Predictions of a model fitted to DFT for possibly hypothetical materials

Calculations on Cu(001) on LaOBr(001) (matlockite structure) with ML-r2SCAN+rVV10 with HSE06 band edges yield an n-type Schottky barrier of 1.3 eV.